Machine-learning estimates, not calculations

According to ML-estimated r2SCAN+rVV10, a film of V2GaC (0001) on YRh2 (111) has a work of separation per unit area of 3.55 J m⁻². At the ML-estimated r2SCAN+rVV10 level, a film of MnIr (112) on Zn (10-10) shows a work of separation per unit area of 3.24 J m⁻². According to ML-estimated r2SCAN+rVV10, P63/mmc TiSe(10-10) on Fmmm Cs2P3(001) (remark: this method failed a lab check: work of separation) has a work of separation per unit area of 0.27 J m⁻². At the ML-estimated r2SCAN+rVV10 level, a film of Ni3Sn4 (100) on Ti2O3 (01-12) shows a work of separation per unit area of 1.79 J m⁻². According to ML-estimated r2SCAN+rVV10, a film of LuPd (110) on Li2S (110) (remark: this method failed a lab check: work of separation) has a work of separation per unit area of 0.94 J m⁻². At the ML-estimated r2SCAN+rVV10 level, a film of ZrB12 (100) on c-BN (110) (remark: this method failed a lab check: work of separation) shows a work of separation per unit area of 1.83 J m⁻². At the ML-estimated r2SCAN+rVV10 level, a film of IrGe (011) on Ge (100) (remark: this method failed a lab check: work of separation) shows a work of separation per unit area of 1.99 J m⁻². According to ML-estimated r2SCAN+rVV10, Fm-3m Al(100) on P-3m1 PtTe2(0001) has a work of separation per unit area of 0.74 J m⁻². At the ML-estimated r2SCAN+rVV10 level, a film of Ir (111) on AgBr (100) (remark: this method failed a lab check: work of separation) shows a work of separation per unit area of 1.45 J m⁻². At the ML-estimated r2SCAN+rVV10 level, a film of Ti (0001) on TeO2 (110) (remark: this method failed a lab check: work of separation) shows a work of separation per unit area of 6.09 J m⁻². At the ML-estimated r2SCAN+rVV10 level, a film of Tm (10-10) on TiO2 (100) (P42/mnm) (remark: this method failed a lab check: work of separation) shows a work of separation per unit area of 3.01 J m⁻². At the ML-estimated r2SCAN+rVV10 level, a film of GaAs (100) on SrWO4 (001) shows a work of separation per unit area of 0.8 J m⁻². At the ML-estimated r2SCAN+rVV10 level, a film of Sc2S3 (001) on SrO2 (001) shows a work of separation per unit area of 0.69 J m⁻². At the ML-estimated r2SCAN+rVV10 level, a film of SrPd5 (10-10) on Bi2O2Se (112) (remark: this method failed a lab check: work of separation) shows a work of separation per unit area of 1.68 J m⁻². According to ML-estimated r2SCAN+rVV10, a film of ZnTe (110) on CaSe (100) has a work of separation per unit area of 0.39 J m⁻². At the ML-estimated r2SCAN+rVV10 level, a film of Sr2Nb2O7 (010) on BiFeO3 (11-20) shows a work of separation per unit area of 1.23 J m⁻². At the ML-estimated r2SCAN+rVV10 level, a film of Ni3B (001) on TaS3 (10-2) shows a work of separation per unit area of 1.75 J m⁻². At the ML-estimated r2SCAN+rVV10 level, a film of MoN (10-10) on BaS (100) (remark: this method failed a lab check: work of separation) shows a work of separation per unit area of 0.91 J m⁻². According to ML-estimated r2SCAN+rVV10, a film of NbSi2 (10-10) on CsAu (110) (remark: this method failed a lab check: work of separation) has a work of separation per unit area of 1.18 J m⁻². At the ML-estimated r2SCAN+rVV10 level, a film of ZnAl2Te4 (100) on AlAs (110) shows a work of separation per unit area of 0.25 J m⁻². At the ML-estimated r2SCAN+rVV10 level, a film of LiRhO2 (10-14) on Ge2ON2 (100) shows a work of separation per unit area of 1.7 J m⁻². At the ML-estimated r2SCAN+rVV10 level, a film of SrHg (100) on GaAs (100) (remark: this method failed a lab check: work of separation) shows a work of separation per unit area of 2.28 J m⁻². According to ML-estimated r2SCAN+rVV10, Pb (001) bonded to LiTaO3 (11−20) (lithium niobate type) (remark: this method failed a lab check: a work of adhesion's change between two substrates) has an interface separation energy of 0.45 J m⁻². At the ML-estimated r2SCAN+rVV10 level, R-3m SrSn2As2(0001) on Im-3m Cr(110) shows a work of separation per unit area of 1.51 J m⁻².